Predictions of a model fitted to DFT for possibly hypothetical materials (not first-principles results).

VCo6Nb5 (Immm); ML-DFT-r2SCAN; interband ε2 (1 eV): 31.2
Al<sub>2</sub>CuLa<sub>2</sub>Pt (Pmc2<sub>1</sub>, no. 26); ML-DFT-r2SCAN; interband ε2 (1 eV): 40.3
MgMn<sub>4</sub>P<sub>2</sub> (Cmmm, no. 65); ML-DFT-r2SCAN; interband ε2 (1 eV): 23.8
Ba<sub>2</sub>Ca<sub>4</sub>PPd<sub>5</sub> (P4mm, no. 99); ML-DFT-r2SCAN; interband ε2 (1 eV): 24.6
CLi<sub>6</sub>Sn<sub>2</sub> (Fm-3m, no. 225); ML-DFT-r2SCAN; interband ε2 (1 eV): 10.5
MgRu<sub>3</sub>Y<sub>2</sub> (P6<sub>3</sub>/mmc, no. 194); ML-DFT-r2SCAN; interband ε2 (1 eV): 42.8
Ca<sub>2</sub>InSeSr (P4/mmm, no. 123); ML-r²SCAN+rVV10; interband ε2 (1 eV): 6.6
Rh3Ga (I4/mmm); ML-DFT-r2SCAN; interband ε2 (1 eV): 66
Cu<sub>3</sub>HfSr<sub>4</sub> (Pmm2, no. 25); ML-DFT-r2SCAN; interband ε2 (1 eV): 28.6
NiSr<sub>6</sub>W (P321, no. 150); ML-DFT-r2SCAN; interband ε2 (1 eV): 27.1
CMgSc<sub>2</sub>Si (P4/mmm, no. 123); ML-DFT-r2SCAN; interband ε2 (1 eV): 16.6
HfZn<sub>4</sub> (Fm-3m, no. 225); ML-DFT-r2SCAN; interband ε2 (1 eV): 37.2